Estimated by a model fitted to DFT

| crystal | space group | system | method | result |
|---|---|---|---|---|
| disilicon dinitride oxide | Cmc2_1, orthorhombic | (W_Si–K_i) defect complex | ML-HSE06 | binding energy (positive if they attract) (W_Si(+1) + K_i(+1) → W_Si–K_i(+2)) -0.41 eV |
| α-Al2O3 | R-3c | Li on Al's site next to a vacancy of Al | ML-predicted HSE06 | binding energy (positive if they attract) (Li_Al(-1) + v_Al(0) → Li_Al–v_Al(-1)) 1.03 eV |
| zinc-blende SiGe | F-43m | Ag on Si's site next to As on Ge's site, an ordered alloy | ML-predicted HSE06 | binding energy (positive if they attract) (Ag_Si(0) + As_Ge(+1) → Ag_Si–As_Ge(+1)) 0.54 eV |
| tetragonal strontium titanium trioxide | I4/mcm, tetragonal | (Te_O–Va_Sr) defect complex | ML-estimated HSE06 | binding energy (positive if they attract) (Te_O(+2) + v_Sr(-2) → Te_O–v_Sr(0)) 1.44 eV |
| hafnon (hafnium(IV) silicate) | - | (Cu_Hf–Y_Hf) defect complex | ML-predicted HSE06 | binding energy (positive if they attract) (between neutral defects) 0.82 eV |
| monoclinic hafnium(IV) oxide | - | (N_O–Va_O) defect complex | ML-estimated HSE06 | binding energy (positive if they attract) (N_O(-1) + v_O(+1) → N_O–v_O(0)) 0.44 eV |
| germanium | - | (Re_Ge–O_i) defect complex | surrogate HSE06 | binding energy (positive if they attract) (Re_Ge(0) + O_i(0) → Re_Ge–O_i(0)) 0.44 eV |
| bixbyite diindium trioxide | - | (Va_O–Ni_i) defect complex | surrogate HSE06 | binding energy (positive if they attract) (v_O(+1) + Ni_i(0) → v_O–Ni_i(+1)) 0.65 eV |
| aluminium nitride | - | (Ga_Al–La_Al) defect complex | ML-estimated HSE06 | binding energy (positive if they attract) (Fermi level at the conduction band's bottom) 0.02 eV |
| monoclinic zirconium(IV) oxide | - | (La_Zr–Sn_Zr) defect complex | surrogate HSE06 | binding energy (positive if they attract) (La_Zr(+1) + Sn_Zr(+1) → La_Zr–Sn_Zr(+2)) 0.36 eV |
| ordered Hf0.5Zr0.5O2 | Pc, monoclinic | (Sr_Zr–Fe_i) defect complex, alloy with ordered site occupancy | ML-estimated HSE06 | binding energy (positive if they attract) (Sr_Zr(-2) + Fe_i(-2) → Sr_Zr–Fe_i(-4)) -0.02 eV |
| wurtzite GaN | P63mc | Y on Ga's site next to a vacancy of N | ML-predicted HSE06 | binding energy (positive if they attract) (Y_Ga(0) + v_N(+2) → Y_Ga–v_N(+2)) 0.56 eV |